Estimates, from a fitted model

Columns: ML-estimated bulk modulus B [gigapascals]; ML-estimated Young's modulus [GPa]; ML-estimated temperature of fusion [K]; ML-estimated volume per atom [Å³ per atom]
Teflon (Pa-3) 3.77 5.8 120 14.69
TeSe0.7Mo0.3O4 46.6 60 880 14.37
CoN1.05F0.45 146 152 1179 10.32
H3ScO3 52 78 914 8.86
Pb3MgTa2S9 45.7 60 1282 22.4
Mg2Cd5Cr6S12Se4 76 76 1458 20.4
Co2Ir3O8 212 188 1597 10.72
Ca6TbP6N15 127 184 1809 12.51
Fe3P0.55S0.45 152 169 1328 11.88
Ba9Mn3Cu3W2O24 118 144 1775 13.62
RePtCoFe 257 307 1758 13.04
LaAl10Fe2 98 159 1414 16.65
SrFAg0.2Bi1.8S3 (P4/nmm) 52 60 1169 23.0
EuPd3Ta0.336Zr0.144 128 115 1600 17.89
Al2O7Sn2 219 282 1992 10.59
TbVTe4 37.2 45.2 1329 28.6